compound; space group; method; result
V3Ge; Pm-3n; ML-r2SCAN; F_vib including zero-point energy at 1000 K -325 meV atom⁻¹
Sr2SnCo; No. 160; ML-r2SCAN+rVV10; magnetization M 0.00 Bohr magnetons per atom
barium(110) deposited on disilicon dinitride oxide (110); -; ML-r2SCAN+rVV10; film–substrate separation 1.8 angstrom
ScPtGa4; Cmcm; ML-r2SCAN; RMS Fermi velocity 7.0 ×10⁵ m/s
Si0.625Ge0.25Sn0.125/SiGe (12.5% Ge) heterojunction, strained to Si0.75Ge0.25 (001); -; ML-HSE06 + SOC; estimated band gap E_g of the first layer 0.6 eV
Zr3Sn3Ge3Sb6Au4; No. 12; ML-r2SCAN; spectral extent of optical hyperbolicity 0.00 eV
SnNb2Se5; No. 139; ML-r2SCAN; lowest principal unscreened plasma frequency 1.5 eV
HgZn2Te2S; No. 36; ML-r2SCAN+rVV10 and r2SCAN; max. longitudinal piezo coefficient e 0.2 C/m²